Estimates, from a fitted model

compound | ML-estimated effective mass [free electron masses]
K$_2$Y$_5$Zn$_3$AgSe$_{12}$: 0.61
Pb$_{0.3}$Sn$_{0.7}$Se: 0.083
Cs$_3$La$_3$Y$_2$Se$_6$S$_3$: 0.77
Al0.8Ga0.2N: 0.334
NaZn$_9$In$_3$Bi$_4$O$_{20}$: 0.60
Ge0.08In0.92GaZn2O5: 0.246
tin carbide: 0.186
P6$_3$/mmc KCdAs: 0.059